Rough figures, taken from calculations and perturbed at random.

In approximate HSE06 hybrid DFT, the interfacial segregation energy (Ge bulk reference) associated with aluminum occupying Ge or Si lattice sites at the interface of germanium on (001)-oriented silicon (1.69×10¹⁴ per cm²) is 0.09 eV.
Note on B incorporated on Ge or Si sites at the boundary between the Si₀.₇₅Ge₀.₂₅ layer and the underlying Si(110) (0.6×10¹⁴ per cm²) (remark: the alloy is an ordered stand-in): bulk-to-interface segregation energy ΔE_seg (Si₀.₇₅Ge₀.₂₅ bulk reference) with approximate r2SCAN meta-GGA is 0.1 eV.
For the bulk-to-interface segregation energy ΔE_seg (Al₀.₂₅Ga₀.₇₅N bulk reference) of Si incorporated on Al or Ga sites at the Al₀.₂₅Ga₀.₇₅N/GaN(0001) heterojunction interface (0.95×10¹⁴ per cm²), approximate r2SCAN meta-GGA yields about 0.0 eV.
Going by approximate HSE06 hybrid DFT, the bulk-to-interface segregation energy ΔE_seg (Al₀.₂₅Ga₀.₇₅N bulk reference) for Sc incorporated on Al or Ga sites at the Al₀.₂₅Ga₀.₇₅N/GaN(0001) heterojunction interface (2.85×10¹⁴ per cm²) should be 0.09 eV.
For the GaAs/Ge(001) heterojunction with Bi replacing an interfacial Ge atom (0.78×10¹⁴ per cm²), the interfacial segregation energy (Ge bulk reference) at the approximate r2SCAN meta-GGA level of theory is 0.03 eV.
Going by approximate r2SCAN meta-GGA, the interfacial segregation energy (Si bulk reference) for substitutional C on Ge or Si sites at the Si/Si₀.₇₅Ge₀.₂₅(001) heterointerface (1.66×10¹⁴ per cm²) (remark: the alloy is an ordered stand-in) should be about -0.10 eV.
Note that the approximate r2SCAN meta-GGA interfacial segregation energy (Ge bulk reference) for As in place of Ge or Si at the interface of Ge on Si0.25Ge0.75(001) (1.59×10¹⁴ per cm²) (remark: the alloy is an ordered stand-in) is about -0.02 eV.
